Crystal & Symmetry & Case & Method & Result \\
\hline
Lu$_2$ZrN$_2$ & P-3m1, trigonal & - & ML-hybrid DFT (HSE06) & estimated energy gap 0.00 eV \\
ErFeB & P4/nmm & (001) surface & ML-DFT (r2SCAN) & N adsorption energy (r2SCAN) -2.50 eV \\